Surrogate-model predictions

| crystal | symmetry | system | theory | remark | result |
|---|---|---|---|---|---|
| monoclinic hafnium oxide | P21/c | complex formed by interstitial nitrogen and a substitutional sodium impurity at the hafnium site | ML-predicted HSE | shallow levels aren't counted | (0/-1) defect level above the top of the valence band 1.87 eV |
| C | Fd-3m | Mg on C's site next to interstitial Fe | ML-estimated HSE | shallow levels aren't counted | (0/-1) defect level above the top of the valence band 3.44 eV |
| zinc-blende SiGe | F-43m | complex formed by a silicon monovacancy and a substitutional nitrogen impurity at the silicon site, an ordered alloy | ML-estimated HSE | shallow levels aren't counted | (0/-1) defect level above the top of the valence band 0.38 eV |
| silicon | - | complex formed by interstitial sodium and oxygen on a lattice site | ML-estimated HSE | shallow levels aren't counted | (0/-1) defect level above the top of the valence band 1.03 eV |
| alpha-alumina | - | complex formed by interstitial fluorine and a substitutional boron impurity at the aluminum site | ML-HSE | shallow levels aren't counted | (+1/0) defect level above the top of the valence band 1.16 eV |
| gallium nitride | - | complex formed by a substitutional zinc impurity at the gallium site and a substitutional manganese impurity at the gallium site | ML-predicted HSE | shallow levels aren't counted | (-1/-2) defect level above the top of the valence band 2.28 eV |
| monoclinic ZrO2 | P21/c | Fe on Zr's site next to Ge on Zr's site | estimated HSE | shallow levels aren't counted | (-1/-2) defect level above the top of the valence band 3.29 eV |
| rutile GeO2 | P42/mnm | W on Ge's site next to interstitial Ge | estimated HSE | shallow levels aren't counted | (+2/+1) defect level above the top of the valence band 3.31 eV |
| α-quartz silica | - | complex formed by interstitial potassium and a substitutional cadmium impurity at the silicon site | surrogate HSE | shallow levels aren't counted | (0/-1) defect level above the top of the valence band 1.96 eV |
| HZO | Pc | complex formed by a substitutional selenium impurity at the oxygen site and a substitutional lithium impurity at the zirconium site, an ordered alloy | ML-predicted HSE | shallow levels aren't counted | (-1/-3) defect level above the top of the valence band 2.71 eV |
| aluminum nitride | - | complex formed by a substitutional iron impurity at the aluminum site and a substitutional silver impurity at the aluminum site | ML-predicted HSE | shallow levels aren't counted | (-1/-2) defect level above the top of the valence band 2.37 eV |
| 4H-silicon carbide | - | complex formed by a substitutional titanium impurity at the carbon site and a substitutional chlorine impurity at the carbon site | ML-estimated HSE | shallow levels aren't counted | (+3/+2) defect level above the top of the valence band 1.69 eV |
| molybdenite (molybdenum disulfide) | P63/mmc | complex formed by a substitutional selenium impurity at the sulfur site and a substitutional magnesium impurity at the molybdenum site | ML-predicted HSE | shallow levels aren't counted | (-1/-2) defect level above the top of the valence band 0.63 eV |
| IGZO | P2/m | complex formed by a substitutional scandium impurity at the indium site and a substitutional beryllium impurity at the indium site, an ordered alloy | ML-predicted HSE | shallow levels aren't counted | (+2/+1) defect level above the top of the valence band 0.02 eV |